Estimated by a model fitted to DFT

Within ML-r2SCAN+rVV10, the hcp Er (0001)/MAX-phase V2GaC (0001) interface is found to have a work of separation of 3.63 J/m². C2/m TiO(20-1) on Pnnm CaCl2(100) was studied in ML-r2SCAN+rVV10 (remark: this method failed a lab check: work of separation), where its work of separation equals 0.78 J/m². the hexagonal Ru (0001)/rhombohedral RbErO2 (0001) interface was studied in ML-r2SCAN+rVV10 (remark: this method failed a lab check: work of separation), where its work of separation equals 0.45 J/m². Within ML-r2SCAN+rVV10, I4122 CdAs2(100) on Fm-3m PbF2(111) is found to have a work of separation of 0.41 J/m². Within ML-r2SCAN+rVV10, the orthorhombic YGe (001)/cubic HfRu (110) interface is found to have a work of separation of 2.63 J/m². P4/mbm Nb3B2(100) on Fm-3m Cu(110) was studied in ML-r2SCAN+rVV10, where its work of separation equals 3.55 J/m². Within ML-r2SCAN+rVV10, the monoclinic ScNbO4 (11-1)/monoclinic SrBi2O4 (100) interface is found to have a work of separation of 0.46 J/m². Within ML-r2SCAN+rVV10, the α-Ta (110)/CrB-type TaB (111) interface is found to have a work of separation of 5.23 J/m². P4/mmm MnPt(110) on Pnma MoGe2(001) was studied in ML-r2SCAN+rVV10, where its work of separation equals 3.23 J/m². Within ML-r2SCAN+rVV10, the B2 NdCd (100)/tetragonal WO3 (001) interface (remark: this method failed a lab check: work of separation) is found to have a work of separation of 3.88 J/m². the A15 Cr3Si (100)/hexagonal Zn (0001) interface was studied in ML-r2SCAN+rVV10, where its work of separation equals 2.92 J/m². the orthorhombic ScGe (111)/MAX-phase Zr2InN (0001) interface was studied in ML-r2SCAN+rVV10, where its work of separation equals 2.99 J/m². the hexagonal Hf (0001)/NiAs-type RhTe (10-11) interface was studied in ML-r2SCAN+rVV10, where its work of separation equals 3.73 J/m². Ca (001) deposited on C-terminated W2C (110) was studied in ML-r2SCAN+rVV10 (remark: this method has passed no lab check, and failed one on pairs that react), where its work of separation equals 2.65 J/m². Fm-3m Au(111) on P42/mnm V8N(100) was studied in ML-r2SCAN+rVV10, where its work of separation equals 4.2 J/m². Within ML-r2SCAN+rVV10, the hexagonal Re (10-11)/tetragonal BaS3 (101) interface (remark: this method failed a lab check: work of separation) is found to have a work of separation of 2.69 J/m². the hexagonal NbSi2 (0001)/rhombohedral Cs2O (0001) interface was studied in ML-r2SCAN+rVV10 (remark: this method failed a lab check: work of separation), where its work of separation equals 0.51 J/m². Pt3Sn(111) on B-ended ZrB2(0001) (aluminium diboride structure) was studied in ML-r2SCAN+rVV10 (remark: this method has passed no lab check, and failed one on pairs that react), where its work of separation equals 3.66 J/m². Within ML-r2SCAN+rVV10, the hexagonal NdGa2 (0001)/t-ZrO2 (100) interface (remark: this method failed a lab check: work of separation) is found to have a work of separation of 1.77 J/m². Within ML-r2SCAN+rVV10, the 6H SiC (0001)A/orthorhombic InGaN2 (100) [wurtzite (11-20)] interface is found to have a work of separation of 2.88 J/m². Within ML-r2SCAN+rVV10, Pa-3 PdAs2(100) on Fm-3m NaCl(100) (remark: this method failed a lab check: work of separation) is found to have a work of separation of 0.28 J/m². Pm-3m Ni3Si(100) on I41/amd Mo2N(001) was studied in ML-r2SCAN+rVV10, where its work of separation equals 3.95 J/m². the inverse perovskite Ti3InN (110)/cubic BN (110) interface was studied in ML-r2SCAN+rVV10 (remark: this method failed a lab check: work of separation), where its work of separation equals 2.6 J/m². Within ML-r2SCAN+rVV10, the C49 ZrSi2 (001)/tetragonal FePd (101) interface is found to have a work of separation of 3.19 J/m². Within ML-r2SCAN+rVV10, the cubic Si (111)/monoclinic BiO2 (111) interface is found to have a work of separation of 5.3 J/m². P63/mmc La(0001) on P4/nmm Ta2Se(001) was studied in ML-r2SCAN+rVV10, where its work of separation equals 1.56 J/m². the orthorhombic Ta5B6 (111)/hexagonal NbN (10-10) interface was studied in ML-r2SCAN+rVV10, where its work of separation equals 2.6 J/m². the orthorhombic LaRh (010)/orthorhombic V2B3 (111) interface was studied in ML-r2SCAN+rVV10, where its work of separation equals 2.47 J/m². R-3m PdCoO2(01-12) on I-42d ZnCN2(110) was studied in ML-r2SCAN+rVV10 (remark: this method failed a lab check: work of separation), where its work of separation equals 1.08 J/m². Ag (001) deposited on MoSi-terminated Mo3Si (001) was studied in ML-r2SCAN+rVV10 (remark: this method has passed no lab check, and failed one on pairs that react), where its work of separation equals 2.31 J/m². the cubic ScAl3 (110)/full-Heusler Co2FeAl (100) interface was studied in ML-r2SCAN+rVV10, where its work of separation equals 4.35 J/m². Within ML-r2SCAN+rVV10, Pm-3m Ba3SnO(100) on I41md NbP(103) is found to have a work of separation of 1.75 J/m².